{"compound": "neodymium oxytungstate", "space_group": "Pmn21, orthorhombic", "system": "Yb substitutional on Nd (Yb_{Nd})", "method": "ML-HSE", "remark": "further charges may be stable; 4f levels left out", "transition level below conduction band (+1/0) [eV]": 3.51}
{"compound": "Ba3Nb2O2(PO4)4", "space_group": "P-1, triclinic", "system": "F substitutional on O (F_{O})", "method": "ML-r²SCAN with HSE06 band edges", "remark": "further charges may be stable", "transition level below conduction band (+1/0) [eV]": 1.39}